| Crystal | Symmetry | Case | Method | Remark | Result |
|---|---|---|---|---|---|
| AgAuO6Sr4 | Cmcm, #63 | V_Au | ML-HSE06 | further charges may be stable | transition level above valence band (0/-1) 1.05 eV |
| Br2O5 | P21/c, #14 | - | ML-r2SCAN+rVV10 | - | bulk modulus 17.2 GPa |
| Ni5Ga3 on 6H-SiC(0001) | - | - | ML-r2SCAN with HSE06 band edges | this method failed a lab check | electron barrier 1.12 eV |
| CrGe2V | Fm-3m, #225 | - | ML-r²SCAN | - | phonon-limited resistivity at 300 K 53 μΩ cm |
| Ca2Ga3Sn | Fmmm | (012) surface | ML-r²SCAN | - | work function 3.84 eV |
| NbPt2 contact to Ga2AsSb (110) | - | - | ML-r²SCAN | - | interface energy 0.69 J/m² |
| AlAs2KZn(10-14) slab | P3m1, #156 | - | ML-r2SCAN+rVV10 | - | surface energy 0.51 J/m2 |
| PPbPt2(010) slab | Pbca, #61 | - | an ML model of the study of adsorption in HSE06+D4 (starting from r2SCAN's structures) | - | adsorption energy of Cl by HSE06+D4 -1.07 eV |
| a-Y22.1Si9.9Ca7.5O60.5 | - | - | ML-r2SCAN+rVV10 | a learned potential made the glass | formation energy -3.56 eV/atom |
| Ag (111) on LaOCl (001) | - | - | ML-r2SCAN+rVV10 | this method failed a lab check | work of separation 0.40 J/m² |
| CaHgMo3O13Ti | P-1, #2 | - | ML-r2SCAN+rVV10 | - | energy of formation -2.31 eV/atom |
| Al3B14Fe5NbTi11 | Amm2, #38 | - | ML-r²SCAN | - | predicted band gap 0.00 eV |
| BaBi15Cu2La3PPb | Pm, #6 | - | ML-r2SCAN+rVV10 | - | energy of formation -0.43 eV/atom |
| Sb2ScTi5(111) slab | P-4m2, #115 | - | ML-r²SCAN | - | work function 3.56 eV |
| CuLiS3Sn | C222, #21 | - | ML-r²SCAN | without LO-TO splitting | top optical phonon 403 cm-1 |
| amorphous As58Mg42 oxide | - | - | ML-r²SCAN | a learned potential made the glass | formation energy -2.32 eV/atom |